Output of a DFT surrogate for possibly hypothetical materials

We ran ML-r2SCAN on BaF12TcY2 in R-3 and found that its modulus of rigidity is 23.5 GPa. We ran ML-r2SCAN with HSE06's shift on amorphous Ge18As16Te56Se10 (remark: a learned potential made the glass; this method failed a lab check) and found that its predicted Tauc band gap is 0.74 eV. We ran ML-r2SCAN+rVV10 with HSE06 band edges on a Mo atom occupying an As lattice site (MoAs) in As2Ba2Se5 in P2_1 (remark: further charges may be stable) and found that its E(+/0) - E_VBM is 0.71 eV. When a film of Sr0.8Ho0.2O1.1 on SiGe3 is calculated with ML-r2SCAN with hybrid band edges (remark: a learned potential made the glass; this method failed a lab check; 4f levels left out), the conduction band offset ΔE_c (positive if lower in SiGe3) is 1.59 eV. We ran ML-r2SCAN with HSE06's shift on amorphous 52.3Al2O3–31.2B2O3–16.5ZnO (mol%) (remark: a learned potential made the glass; this method failed a lab check) and found that its predicted Tauc band gap is 5.58 eV. We ran ML-r2SCAN+rVV10 on amorphous TaO0.535N1.31 (remark: a learned potential made the glass) and found that its formation energy is -1.80 eV atom⁻¹. When a (10-10) slab of Fe2O9Se3 in P6_3/m (from the bulk band edges) is calculated with ML-r2SCAN+U, the IP is 7.85 eV. We ran ML-r2SCAN+rVV10 with HSE06 band edges on a PbSe (110) [Fm-3m]/ZnO (10-10) [P6_3mc] junction and found that its valence band offset ΔE_v (positive if lower in ZnO) is 2.04 eV.